According to ML-r2SCAN, Rb2PbS2 (space group No. 14) has an electronic contribution to the dielectric constant from r2SCAN of 4.20. At the ML-r2SCAN+rVV10 with HSE06 band edges level, baddeleyite-type HfO2 (111) covered by Al3Sc (111) shows an electron injection barrier of 1.39 eV. At the ML-r2SCAN level, the (101) surface of BiFeHfO5 (space group P21/c) shows a γ_surf of 0.87 J/m^2. At the ML-r2SCAN level, the (111) surface plane of TcBe5 (space group No. 216) shows a γ_surf of 2.42 J/m^2. At the ML-r2SCAN+rVV10 level, the (02-21) surface plane of Ga2S (space group No. 164) shows a γ_surf of 0.35 J/m^2. According to ML-r2SCAN, Na2Ca5(PO4)4 (space group No. 99) has a modulus of elasticity in shear of 43.1 GPa. According to ML-HSE06, InNiMo2S6O (space group No. 11) (remark: without LO-TO splitting) has a highest-frequency Γ mode without LO–TO splitting of 629 1/cm. At the ML-HSE06+SOC level, the In0.125Ga0.875As0.6875P0.3125/ZnxMg1−xS (x = 0.875) heterojunction, pseudomorphic on Al0.1875Ga0.8125P(001) (remark: this method failed a lab check) shows a barrier height for holes going from In0.125Ga0.875As0.6875P0.3125 to Zn0.875Mg0.125S of 1.76 eV. At the ML-r2SCAN level, Sc3Mn3Ge4Rh2 (space group No. 115) shows a formation energy per atom of -0.70 eV/atom. According to ML-HSE06, Tm on Zn's site in Ba2ZnN2 (space group I4/mmm) (remark: further charges may be stable; 4f levels left out) has a (0/+) level relative to the valence band maximum of 1.11 eV. According to ML-r2SCAN with HSE06 band edges, the interface between HfGe2 and AlGaN2 (0001) (remark: this method failed a lab check) has an electron injection barrier of 1.15 eV. At the ML-r2SCAN level, VFeP (space group Pnma) shows a plasma frequency of 1.06 eV. According to ML-r2SCAN, the (110) surface plane of In2AlAsP2 (space group No. 3) has a DFT-r2SCAN adsorption energy of atomic hydrogen of 0.30 eV. According to ML-r2SCAN+U, CaVO3 (space group No. 62) has an average linear thermal expansivity at T = 300 K of 9.8 ppm/K. According to ML-r2SCAN, the interface between TaC and Ga2AsP (110) has an interfacial energy γ of 1.12 J/m^2. At the ML-r2SCAN+rVV10 level, C17H18O2 (space group No. 141) shows an effective hole mass of 8.9 m_e. At the ML-r2SCAN+rVV10 with HSE06 band edges level, R-3m KNdTe2(0001) on P-3m1 SnSe2(0001) (remark: 4f levels left out) shows a barrier height for holes going from KNdTe2 to SnSe2 of 1.23 eV. At the ML-r2SCAN with HSE06 band edges level, the interface between VPt3 and c-BN (110) (remark: this method failed a lab check) shows an electron injection barrier of 3.25 eV. At the ML-r2SCAN+rVV10 level, amorphous Sr52Bi48 oxynitride with 66% N (remark: a learned potential made the glass) shows a Young's modulus E of 35.1 GPa. According to ML-r2SCAN, amorphous C64Sn25B11 (remark: a learned potential made the glass) has a density of 5.52 g/cc. According to ML-r2SCAN+rVV10, α-Ti2Se (100) on a trigonal Sb2Te (0001) substrate (remark: this method failed a lab check) has a work of separation W_sep of 1.63 J/m^2. At the ML-r2SCAN+rVV10 with HSE06 band edges level, LiGaO2 (100) covered by Cd (0001) shows an electron injection barrier of 1.74 eV. At the ML-r2SCAN with HSE06's shift level, a-Si0.7Al0.22Y0.08O1.85 (remark: a learned potential made the glass; this method failed a lab check) shows a predicted band gap energy by the Tauc method of 6.68 eV. According to ML-r2SCANh, LaYRuO7 (space group No. 4) has a formation energy per atom of -2.26 eV/atom. According to an ML model of a dielectric-dependent hybrid+SOC, the BaxPb1−xTiO3 (x = 0.5)/KNbO3 heterojunction, pseudomorphic on PrScO3(001) (remark: this method failed a lab check) has a barrier height for electrons going from Ba0.5Pb0.5TiO3 to KNbO3 of -0.35 eV. At the ML-r2SCAN+rVV10 level, Na3VSi3Te13 (space group No. 29) shows a formation energy per atom of -0.39 eV/atom. At the ML-r2SCAN level, a-Ga0.28Ge0.38As0.06Se0.28 (remark: a learned potential made the glass) shows a static dielectric constant ε0 of 17.7. At the ML-r2SCAN+rVV10 level, WC-terminated W2C (110) covered by Ni (001) (remark: this method failed a lab check) shows a work of separation W_sep of 4.61 J/m^2. At the ML-r2SCAN level, Gd2PdO4 (space group No. 64) shows an average electron effective mass of 0.74 m_e. At the ML-r2SCAN+rVV10 level, a neutral Ga vacancy defect in SrAuGaSe3 (space group No. 103) (Ga-rich regime) shows a formation energy E_f of 2.87 eV. According to ML-r2SCAN, Y2Ti2GeSi (space group No. 99) has a predicted band-gap energy of 0.00 eV. At the ML-r2SCAN level, CeAuSn (space group P63mc) (remark: without LO-TO splitting) shows a highest-frequency Γ mode without LO–TO splitting of 155 1/cm.